According to ML-r²SCAN+rVV10, two-layer VAgP2S6 (remark: this method failed a lab check) has a work of adhesion (Wad) of 0.25 J m-2.

According to ML-DFT-r2SCAN, Ti4Nb4WC9 in P-31m has a B0 of 299 GPa.

At the ML-DFT-r2SCAN level, Cd3Mo2SeS6 in P6_3mc shows a hole effective mass of 1.4 m0.

At the ML-r²SCAN+rVV10 level, a Ti(0001) coating on CaMoO4(001) (remark: this method failed a lab check) shows a separation work of 3.4 J m-2.

At the ML-DFT-r2SCAN level, VCr2In6BO14 in C2/c shows an orientation-averaged linear expansion coefficient α(300 K) of 7 ppm/K.

At the ML-DFT-r2SCAN level, a (010)-oriented surface of Li3AuS2 in Ibam (from the bulk band edges) shows a valence band maximum below the vacuum level of 4.5 eV.

At the ML-r²SCAN with HSE06 band edges level, vanadium substituting for Nb in YNbO4 in C2/c (remark: further charges may be stable) shows a (0/-) charge transition level above the VBM of 3.5 eV.

At the ML-DFT-r2SCAN level, the a-HfO2–Ir3Hf interface (remark: a learned potential made the glass) shows an unrelaxed work of separation of 3.0 J m-2.